Estimates for ideal, clean interfaces

ML-predicted r²SCAN+rVV10 run on hexagonal technetium(10-10)/hexagonal strontium(10-10) finished: interfacial work of separation = 2.25 J/m2
ML-predicted r²SCAN+rVV10 run on tetragonal HfSiS(001)/tetragonal Ta5Ge3(110) finished: interfacial work of separation = 1.98 J/m2
ML-predicted r²SCAN+rVV10 run on hexagonal Ti3Se4(10-10)/trigonal lanthanum oxyselenide (0001) (remark: this method failed a lab check: work of separation) finished: interfacial work of separation = 1.2 J/m2
ML-predicted r²SCAN+rVV10 run on zinc-blende aluminum antimonide (110)/rhombohedral barium hexafluorogermanate (01-12) finished: interfacial work of separation = 0.45 J/m2
ML-predicted r²SCAN+rVV10 run on lead(001) in contact with yttrium orthovanadate (110) (zircon structure) (remark: this method failed a lab check: a work of adhesion's change between two substrates) finished: interfacial work of separation = 0.4 J/m2
ML-predicted r²SCAN+rVV10 run on orthorhombic Ag5SbS4(010)/rhombohedral Ca2PI(0001) finished: interfacial work of separation = 0.37 J/m2
ML-predicted r²SCAN+rVV10 run on lanthanum(001) in contact with zinc oxide (11−20) (wurtzite structure) (remark: this method failed a lab check: a work of adhesion's change between two substrates) finished: interfacial work of separation = 2.29 J/m2
ML-predicted r²SCAN+rVV10 run on rock-salt sodium hydride (100)/tetragonal Ba2OTe(001) finished: interfacial work of separation = 0.26 J/m2
ML-predicted r²SCAN+rVV10 run on CrB-type nickel monoboride (010)/α2-Ti3Al(20-21) finished: interfacial work of separation = 3.89 J/m2
ML-predicted r²SCAN+rVV10 run on orthorhombic CaTi2O4(001)/hexagonal palladium monotelluride (10-10) finished: interfacial work of separation = 1.9 J/m2
ML-predicted r²SCAN+rVV10 run on hexagonal magnesium(10-10)/β-PbF2(111) (remark: this method failed a lab check: work of separation) finished: interfacial work of separation = 0.75 J/m2
ML-predicted r²SCAN+rVV10 run on α-MoGe2(001)/orthorhombic nickel monosilicide (011) finished: interfacial work of separation = 2.98 J/m2
ML-predicted r²SCAN+rVV10 run on monoclinic Co2Al9(101)/AlB2-type ThNi2(0001) finished: interfacial work of separation = 4.27 J/m2
ML-predicted r²SCAN+rVV10 run on hexagonal potassium phosphide (0001)/orthorhombic barium titanate (100) finished: interfacial work of separation = 0.85 J/m2
ML-predicted r²SCAN+rVV10 run on orthorhombic calcium titanate (001)/rhombohedral BiAlO3(11-20) finished: interfacial work of separation = 2.85 J/m2
ML-predicted r²SCAN+rVV10 run on hexagonal zirconium(10-10)/rhombohedral alumina(01-12) (remark: this method failed a lab check: work of separation) finished: interfacial work of separation = 2.07 J/m2